At the ML-r2SCAN meta-GGA level, tetragonal BaCuLa<sub>2</sub>S<sub>5</sub> (I4/mcm) (remark: without LO-TO splitting) shows an ω<sub>max</sub>(Γ) of 351 1/cm.

According to ML-HSE06 hybrid DFT, tetragonal C<sub>12</sub>Na<sub>4</sub>NiRh (P4/mmm) (remark: without LO-TO splitting) has an ω<sub>max</sub>(Γ) of 2066 1/cm.

At the ML-r2SCAN meta-GGA level, monoclinic C<sub>12</sub>Cs<sub>2</sub>Te<sub>3</sub> (Pm) (remark: without LO-TO splitting) shows an ω<sub>max</sub>(Γ) of 1493 1/cm.

According to ML-r2SCAN+U, tetragonal F<sub>6</sub>FeZn<sub>2</sub> (P4<sub>2</sub>/mnm) (remark: without LO-TO splitting) has an ω<sub>max</sub>(Γ) of 514 1/cm.